These calculated values have been blurred a little, so none is exact

4H-SiC (P63mc), B on Si's site next to Ge on Si's site / approximate HSE06 / E_b for B_Si^-1 + Ge_Si^0 -> (B_Si–Ge_Si)^-1 (energy cost of separating the pair): -0.36 eV
2H-molybdenum disulfide, Va_Mo–Va_S complex / approximate HSE06 / E_b for neutral defects (energy cost of separating the pair): 2.2 eV
2H-aluminum nitride, Hf_Al–Hf_Al complex / approximate HSE06 / E_b for Hf_Al^-1 + Hf_Al^-1 -> (Hf_Al–Hf_Al)^-2 (energy cost of separating the pair): 2.31 eV
monoclinic hafnium oxide (P2_1/c, #14), Ca_Hf–W_Hf complex / approximate HSE06 / E_b for Fermi energy at mid-gap (energy cost of separating the pair): 1.3 eV
zinc blende gallium arsenide (F-43m, #216), In_Ga–O_As complex / approximate HSE06 (remark: the host may rearrange around O_As(-1)) / E_b for Fermi energy at the conduction band edge (energy cost of separating the pair): -0.08 eV
hafnium silicate (I4_1/amd, #141), F_O–H_i complex / approximate HSE06 (remark: the host may rearrange around F_O–H_i(-2); the host may rearrange around F_O(-1)) / E_b for F_O^-1 + H_i^-1 -> (F_O–H_i)^-2 (energy cost of separating the pair): -0.25 eV
α-germanium, Bi_Ge–C_Ge complex / approximate HSE06 / E_b for Fermi energy at the conduction band edge (energy cost of separating the pair): 0.51 eV
wurtzite gallium nitride (P6_3mc, #186), Si_Ga–H_i complex / approximate HSE06 / E_b for Fermi energy at the valence band edge (energy cost of separating the pair): -0.71 eV
cubic zinc telluride, Al_Zn–Va_Te complex / approximate HSE06 (remark: Al_Zn–v_Te can rearrange into a lower defect; v_Te can rearrange into a lower defect) / E_b for Al_Zn^+1 + Va_Te^0 -> (Al_Zn–Va_Te)^+1 (energy cost of separating the pair): 0.08 eV
HZO (Pc, #7), Al_Zr–Mg_Hf complex, ordered alloy / approximate HSE06 (remark: the host may rearrange around Al_Zr–Mg_Hf(0); Al_Zr–Mg_Hf can rearrange into a lower defect; the host may rearrange around Mg_Hf(0)) / E_b for Al_Zr^0 + Mg_Hf^0 -> (Al_Zr–Mg_Hf)^0 (energy cost of separating the pair): 1.41 eV
zirconium silicate (I4_1/amd, #141), P_Si–Va_Si complex / approximate HSE06 (remark: P_Si–v_Si can rearrange into a lower defect; the host may rearrange around v_Si(-1); v_Si can rearrange into a lower defect) / E_b for P_Si^+1 + Va_Si^-1 -> (P_Si–Va_Si)^0 (energy cost of separating the pair): 0.17 eV
zinc blende SiGe, As_Si–As_Si complex, ordered alloy / approximate HSE06 (remark: As_Si–As_Si can rearrange into a lower defect) / E_b for As_Si^+1 + As_Si^+1 + e⁻ -> (As_Si–As_Si)^+1 (energy cost of separating the pair): 0.21 eV
rutile germanium dioxide (P4_2/mnm, #136), N_O–N_O complex / approximate HSE06 / E_b for N_O^-1 + N_O^-1 -> (N_O–N_O)^-2 (energy cost of separating the pair): -0.18 eV
beta-Ga2O3 (C2/m), Mg on Ga's site next to a vacancy of Ga / approximate HSE06 (remark: Mg_Ga–v_Ga(-3) may not be converged; Mg_Ga–v_Ga can rearrange into a lower defect; the host may rearrange around v_Ga(-2); v_Ga can rearrange into a lower defect) / E_b for Mg_Ga^-1 + Va_Ga^-2 -> (Mg_Ga–Va_Ga)^-3 (energy cost of separating the pair): -0.54 eV
hexagonal boron nitride, Be_B–Mg_B complex / approximate HSE06 (remark: Be_B–Mg_B(-1) has rearranged away from the named sites) / E_b for Be_B^-1 + Mg_B^0 -> (Be_B–Mg_B)^-1 (energy cost of separating the pair): 0.86 eV
m-zirconia, Hf_Zr–La_Zr complex / approximate HSE06 / E_b for Hf_Zr^0 + La_Zr^0 -> (Hf_Zr–La_Zr)^0 (energy cost of separating the pair): 0.04 eV
IGZO (P2/m, #10), F_O–H_i complex, ordered alloy / approximate HSE06 / E_b for neutral defects (energy cost of separating the pair): 0.15 eV
alpha-quartz silica, Ga_Si–Hf_Si complex / approximate HSE06 (remark: Ga_Si–Hf_Si(0) has rearranged away from the named sites) / E_b for Ga_Si^0 + Hf_Si^0 -> (Ga_Si–Hf_Si)^0 (energy cost of separating the pair): 0.17 eV
sapphire (alumina), Y_Al–H_i complex / approximate HSE06 / E_b for Y_Al^0 + H_i^+1 -> (Y_Al–H_i)^+1 (energy cost of separating the pair): 0.59 eV
zinc blende indium phosphide, Sn_In–Va_P complex / approximate HSE06 / E_b for Sn_In^+1 + Va_P^-1 -> (Sn_In–Va_P)^0 (energy cost of separating the pair): 0.12 eV
C-type yttrium oxide, Al_Y–Ge_Y complex / approximate HSE06 / E_b for neutral defects (energy cost of separating the pair): 0.5 eV
cuprite cuprous oxide, Va_Cu–Va_Cu complex / approximate HSE06 (remark: the host may rearrange around v_Cu(0)) / E_b for Va_Cu^0 + Va_Cu^0 -> (Va_Cu–Va_Cu)^0 (energy cost of separating the pair): 0.43 eV
β-silicon nitride (P6_3/m, #176), O_i–O_i complex / approximate HSE06 (remark: O_i–O_i can rearrange into a lower defect) / E_b for O_i^0 + O_i^0 -> (O_i–O_i)^0 (energy cost of separating the pair): 1.11 eV
zinc-blende AlAs (F-43m), interstitial H next to interstitial H / approximate HSE06 / E_b for H_i^-1 + H_i^+1 -> (H_i–H_i)^0 (energy cost of separating the pair): 1.78 eV